Al2SiTe6 (C2/c) by ML-HSE → estimated E_g^dir (with SOC) 1.76 eV